Cl on O's site in MnSnO3 [Pnma] (in the growth that favours it most) was studied in ML-r²SCAN+rVV10 with HSE06 band edges (remark: further charges may be stable), where its E_form (EF at midgap) equals 1.81 eV.
Within ML-r²SCAN, without spin-orbit coupling, Bi₄O₁₁P₂ [P1̄] is found to have an electron band mass of 1.34 m0.